Estimates for ideal, clean interfaces

Im-3m W(110) on Pm-3m PrCd(100) was studied in ML-predicted r2SCAN+rVV10, where its work of separation per unit area equals 3.2 J m-2. the Pm-3m ScRh3 (100)/Fm-3m RbCl (110) interface was studied in ML-predicted r2SCAN+rVV10 (remark: this method failed a lab check: work of separation), where its work of separation per unit area equals 0.6 J m-2. the I4/mmm Mn2Au (103)/I4/mmm Ca4Sb2O (001) interface was studied in ML-predicted r2SCAN+rVV10 (remark: this method failed a lab check: work of separation), where its work of separation per unit area equals 1 J m-2. the P6_3/mmc Ti3Al (0001)/P6_3/mmc AlTi4N3 (0001) interface was studied in ML-predicted r2SCAN+rVV10, where its work of separation per unit area equals 4.9 J m-2.